Estimated by a model fitted to DFT

When a HfIr3 (111)/NdCd (110) junction is calculated with estimated r2SCAN+rVV10, the ideal work of separation is 3.43 J/m2.
We ran estimated r2SCAN+rVV10 on Ibam V6Si5(011) on Pnnm NiSb2(110) and found that its ideal work of separation is 2.75 J/m2.
We ran estimated r2SCAN+rVV10 on a Ta5Ge3 (101)/PdCoO2 (0001) junction and found that its ideal work of separation is 5.12 J/m2.
When a Tc (10-10)/Mo2C (101) junction is calculated with estimated r2SCAN+rVV10, the ideal work of separation is 4.75 J/m2.
We ran estimated r2SCAN+rVV10 on a BaZnF4 (010)/HfSe3 (10-1) junction and found that its ideal work of separation is 0.36 J/m2.
We ran estimated r2SCAN+rVV10 on an AlGaN2 (110) [wurtzite (10-10)]/ZnSiO3 (100) junction and found that its ideal work of separation is 2.34 J/m2.
When a TaNi3 (010)/SrMg2Sb2 (0001) junction is calculated with estimated r2SCAN+rVV10 (remark: this method failed a lab check: work of separation), the ideal work of separation is 2.6 J/m2.
We ran estimated r2SCAN+rVV10 on an Os (10-10)/Nb2Se (001) junction and found that its ideal work of separation is 2.72 J/m2.
We ran estimated r2SCAN+rVV10 on P-3m1 MgCl2(0001) on R-3m KLaTe2(0001) and found that its ideal work of separation is 0.14 J/m2.
We ran estimated r2SCAN+rVV10 on P21212 Pd7Se4(010) on P-31c Ti3O(10-11) and found that its ideal work of separation is 4.61 J/m2.
When a Hf (10-11)/Ac (100) junction is calculated with estimated r2SCAN+rVV10, the ideal work of separation is 2.15 J/m2.
When a V3B2 (201)/CaAg (001) junction is calculated with estimated r2SCAN+rVV10, the ideal work of separation is 2.29 J/m2.